A fitted model's guesses for materials that may not exist (not calculations):

Task: estimate the ML-r²SCAN+U result for FeBi6Mo2O15 (space group Cm).
Answer: magnetic moment 0.001 μB/atom

Task: estimate the ML-r²SCAN result for TlZn3GaO6 (space group R3m).
Answer: density 7.03 g/cm³

Q: What does ML-r²SCAN+U and HSE06 give for CaICrMoO6 (space group Pc)?
A: The elastic constant (C13) is 41 GPa.

Task: estimate the ML-r²SCAN result for CaScMg17 (space group R3m).
Answer: reflectance (dip in reflectance) 75.7 %

Q: What does ML-r²SCAN give for Ca3Hf2TiN6 (space group C2/m)?
A: The formation energy with spin-orbit coupling is -1.74 eV/atom.

Q: What does ML-r²SCAN give for Cu2CdGeS4 (space group I-4) (at 300 K)?
A: The lattice thermal conductivity (c) is 4.3 W/(m K).

Q: What does ML-r²SCAN give for Ca5VSn3C3 (space group P1)?
A: The resistivity times mean free path along worst axis is 225 ×10⁻¹⁶ Ω m².

Q: What does ML-r²SCAN+rVV10 give for tetragonal SnO2(110)/hexagonal MoTe2(0001)?
A: The interface dipole is 1.08 eV.

Task: estimate the ML-r²SCAN+rVV10 result for β-Mo2N(001)/zinc-blende AlSb(100).
Answer: interface dipole -1.10 eV

Q: What does ML-r²SCAN give for Y2CdTi3O10 (space group P-1)?
A: The electron polaron mass is 5.7 m_e.

Task: estimate the ML-r²SCAN+rVV10 result for Cs2TcIBr5 (space group I4mm).
Answer: cohesive energy 3.17 eV/atom

Task: estimate the ML-r²SCAN + spin-orbit coupling result for SrIrV2O8 (space group C2/m).
Answer: conduction spin splitting 0.0 meV

Task: estimate the ML-r²SCAN result for Zr2NbSi4Mo2 (space group Pnma).
Answer: highest plasma frequency 3.16 eV

Task: estimate the ML-r²SCAN result for Sc4SbRu5 (space group P4/mmm).
Answer: elastic constant (C13) 98 GPa

Q: What does ML-r²SCAN+rVV10 give for K4OCl2 (space group I4/mmm)?
A: The longitudinal sound speed is 4.18 km/s.